Estimates, from a fitted model

Columns: ML-estimated highest phonon frequency [meV]; ML-estimated Debye temperature [K]; ML-estimated average atomic volume [Å³]; ML-estimated energy of formation [eV atom⁻¹]; ML-estimated hardness H [GPa]
O2 Pd1 Ti1 | 88.0, 434, 11.72, -2.3, 7.3
In2 Mg2 Te5 (P-3m1, #164) | 36.5, 167, 31.9, -0.68, 1.41
As1 Mg1 Se3 | 41.3, 211, 24.4, -0.63, 1.67
Cl6 Cs2 Na1 Pr1 | 32.5, 183, 32.2, -2.5, 0.74
Al1 F10 Pt1 Rb3 | 79.4, 255, 15.50, -2.9, 2.50
C1 Pt1 Tb3 | 44.6, 231, 21.8, -0.8, 4.26
C1 Cd1 Cs1 F1 O3 | 181, 270, 16.01, -1.9, 2.24
ordered RbTe0.5S1.5 | 47.8, 154, 32.7, -0.8, 0.99